Machine-learning estimates, not calculations

| Compound | Space group | System | Theory | Result |
|---|---|---|---|---|
| 4H-SiC | P63mc | magnesium replacing a silicon atom next to sodium replacing a carbon atom | estimated HSE06 | pair binding energy for a Fermi level at the conduction band's bottom -1.04 eV |
| diamond cubic Si | Fd-3m | C at a site normally held by Si directly beside Co at an interstitial site | surrogate HSE06 | binding energy (positive if they attract) (Fermi level at the valence band's top) -0.11 eV |
| hexagonal La2O3 | - | Cl on O's site next to W on La's site | surrogate HSE06 | binding energy (positive if they attract) (Cl_O(+1) + W_La(-1) → Cl_O–W_La(0)) 1.02 eV |
| wurtzite ZnO | - | Ti occupying one Zn site next to the Na-on-Zn substitution | estimated HSE06 | energy lowering upon pairing, Na_Zn(-1) + Ti_Zn(+2) → Na_Zn–Ti_Zn(+1) 1.13 eV |
| anatase TiO2 | - | one Re atom in place of a host Ti atom as a nearest neighbour of one Si atom in place of a host Ti atom | ML-HSE06 | binding energy evaluated at the conduction band's bottom 0 eV |
| zinc-blende BAs | - | Y atom occupying a B site beside Li on the B site | estimated HSE06 | charge-conserving binding energy for Li_B(-2) + Y_B(0) → Li_B–Y_B(-2) 0.21 eV |
| bulk 2H-WS2 | - | one Se atom in place of a host S atom next to Re at a site normally held by W | estimated HSE06 | binding energy with pair and constituents neutral -0.06 eV |
| β-Ga2O3 | - | substitutional Si on the O site next to W substituting for Ga | ML-estimated HSE06 | binding energy of the pair in charge state +3 0.38 eV |
| hexagonal BN | - | Sb_B-C_i pair | estimated HSE06 | binding energy with the Fermi level at the conduction band's bottom 1.17 eV |
| B1 MgO | - | Te_O-Ti_Mg pair | surrogate HSE06 | binding energy (positive if they attract) (Fermi level at mid-gap) 0.61 eV |
| θ-Al2O3 | - | W replacing an Al atom beside substitutional Be on the Al sublattice | ML-predicted HSE06 | binding energy (Fermi level at the conduction band's bottom) -0.43 eV |
| zinc-blende AlAs | F-43m | Ca-on-Al substitution directly beside interstitial H | estimated HSE06 | binding energy of the neutral pair 2.32 eV |
| monoclinic HfO2 | - | substitutional As on the O site as a nearest neighbour of an extra O atom between lattice sites | ML-predicted HSE06 | reaction energy gain for As_O(-1) + O_i(0) → As_O–O_i(-1) 2 eV |
| monoclinic ZrO2 | - | Mo atom occupying a Zr site paired with a Cr_i interstitial | ML-estimated HSE06 | association energy for Mo_Zr(+1) + Cr_i(+2) → Mo_Zr–Cr_i(+3) -0.05 eV |
| wurtzite AlN | - | Be at an Al site next to a Sn_Al substitution | ML-estimated HSE06 | binding energy of the neutral pair 4.39 eV |
| tetragonal SrTiO3 | - | Be-on-Ti substitution with Cd substituting for Sr as its nearest neighbour | surrogate HSE06 | Fermi-level-dependent binding energy at the host's own trapped hole's level 0.37 eV |